According to ML-r2SCAN with HSE06 band edges, a Mg dopant on an Al site in Al4BaO7 [Pnma, #62] (remark: further charges may be stable) has a transition level above valence band (0/-1) of 1.69 eV. According to ML-r2SCAN+rVV10, dilute O at a substitutional site in C [P63/mmc, #194] has a heat of solution from its element of 3.23 eV. According to ML-r2SCAN+rVV10 with HSE06 band edges, Fm-3m MgO(100) on P4/nmm BiOI(001) has a valence offset (film less substrate) of 0.60 eV. According to ML-r2SCAN+rVV10, the Ti-terminated 211 MAX-type Ti2AlC(0001)/TiN(001) interface (remark: this method failed a lab check) has a work of separation of 2.97 J/m². At the ML-r²SCAN level, CoCu4Pt5 [Pm, #6] shows a shear modulus of 75 GPa. According to ML-r2SCAN+rVV10, a-Se-La-Sb-Ge (22 at.% La, 11 at.% Sb and 10 at.% Ge, balance Se) (remark: a learned potential made the glass) has a density of 5.45 g/cm³. According to ML-r²SCAN, amorphous SiO2/HfO2 with a mixed-oxide dipole layer (50% Dy, 50% Lu) (remark: a learned potential made the glass; this method failed a lab check; the HfO2 is largely crystalline) has a threshold shift of -0.309 V. At the ML-r²SCAN level, a Ni3Ru/a-HfSiO4 stack (remark: a learned potential made the glass) shows a unrelaxed work of separation of 1.10 J/m². At the ML-r²SCAN level, the (041) surface of Si3B10C [Cm] shows an ionization energy of 5.15 eV. At the ML-r2SCAN+U level, a neutral Co vacancy in CoCrO4 [Cmcm] (Co-rich) shows a formation energy of 4.74 eV. According to ML-r²SCAN, MnPd [P4/mmm, #123] has a mean linear thermal expansion at 300 K of 12.7 ppm/K. At the ML-r²SCAN level, the (10-12) surface of RhLa2 [P6/mmm] shows a work function of 2.64 eV.